Surrogate-model predictions

{"compound": "hexagonal Hf(0001) with a cubic LaMg2(111) overlayer", "method": "surrogate r²SCAN+rVV10", "work of separation [J m⁻²]": 2.5}
{"compound": "tetragonal BaTiO3(100) with a rhombohedral MoS2(0001) overlayer", "method": "surrogate r²SCAN+rVV10", "work of separation [J m⁻²]": 0.6}